Surrogate-model predictions.

| compound | symmetry | system | theory | remark | result |
|---|---|---|---|---|---|
| MgZrNi10 intermetallic | Amm2 | - | ML-r2SCAN meta-GGA | - | plasma frequency 3.6 eV |
| TiSiTe4 | Cmc2_1 | - | ML-r²SCAN+rVV10 | - | isotope-pure κph at T = 300 K, averaged over directions (BTE, r2SCAN) 4 W/m-K |
| Sr2ZrCd4Si4 | Immm | - | ML-r2SCAN meta-GGA | - | formation energy per atom -0.3 eV per atom |
| zinc tin telluride (ZnSn4Te5) | R-3m | - | ML-r²SCAN+rVV10 | - | modulus of rigidity 27 GPa |
| Li(110)/C-terminated MoC(0001) (tungsten carbide structure) interface | - | - | ML-r²SCAN+rVV10 | this method failed a lab check | W_sep 4.1 J/m^2 |
| CaLa4O2Sr3 | R-3m | - | ML-r²SCAN+rVV10 | - | modulus of rigidity 15 GPa |
| O-terminated diamond(110) with a NbCrN overlayer | - | - | ML-r²SCAN with HSE06 band edges | this method failed a lab check | ΦBn 3.3 eV |
| strontium calcium hafnium oxide (SrCaHf7O16) | P-31c | (0001) facet | ML-r2SCAN meta-GGA | - | E_vac − E_VBM 5.4 eV |
| a-Zr0.43Al0.3In0.27Ox | - | - | ML-r²SCAN with HSE06's shift | a learned potential made the glass; this method failed a lab check | estimated Tauc band gap 4.5 eV |
| CaCo2Pt2 intermetallic | I4/mmm | - | ML-r2SCAN meta-GGA | - | formation energy per atom -0.4 eV per atom |
| U2Mo intermetallic | P6/mmm | - | ML-DFT-LDA | - | formation energy per atom 0.0 eV per atom |
| (100)-oriented AuInSiTe4 surface | I-4 | - | ML-r2SCAN meta-GGA | - | E_vac − E_VBM 5.3 eV |
| olivine-type calcium thiosilicate | - | chlorine substituting for sulfur (Cl_S), growth conditions giving the lowest defect formation energy | ML-r²SCAN with HSE06 band edges | further charges may be stable | defect formation enthalpy with the Fermi energy at midgap 1.1 eV |
| hafnium zirconium titanium oxide (Hf3Zr2Ti3O16) | P-1 | (-111) facet | ML-r2SCAN meta-GGA | - | E_vac − E_VBM 7.2 eV |
| Immm V3B4(110) on R-3m KPrTe2(10-14) | - | - | ML-r²SCAN+rVV10 with HSE06 band edges | this method failed a lab check; 4f levels left out | ΦBn 0.5 eV |
| AgMg(110)/Sr-terminated SrSnO3(010) (orthorhombic perovskite structure) interface | - | - | ML-r²SCAN+rVV10 with HSE06 band edges | - | ΦBn 0.2 eV |
| titanium gallium carbide (Ti10Ga6C) | P-31m | - | ML-r2SCAN meta-GGA | - | plasma frequency 2.1 eV |
| BaCaV2S4N2 | P2_1/c | - | ML-r2SCAN meta-GGA | - | effective hole mass 1.7 m_0 |
| Cs3Ag3W2O6F6 | P-1 | ytterbium substituting for tungsten (Yb_W) | ML-r²SCAN with HSE06 band edges | further charges may be stable | charge-state transition level (0/-1) referenced to the VBM 1.3 eV |
| TiN(100) contact to SnS monolayer | - | - | ML-r²SCAN+rVV10 with HSE06 band edges | this method failed a lab check | ΦBn 0.3 eV |
| CdTe(001) with a HfMo2 overlayer | - | - | ML-r²SCAN with HSE06 band edges | this method failed a lab check | ΦBn 0.4 eV |
| CaMg3SiGe3O12 | Cmc21 | - | ML-HSE06 hybrid DFT | - | estimated electronic band gap 4.9 eV |
| (010)-oriented Mg6Sc3Zn2Bi4Ru3 surface | Cmm2 | - | ML-r2SCAN meta-GGA | - | work function Φ 3.5 eV |
| (121)-oriented cadmium gallium oxide surface | Pnma | - | ML-r2SCAN meta-GGA | - | E_vac − E_VBM 6.6 eV |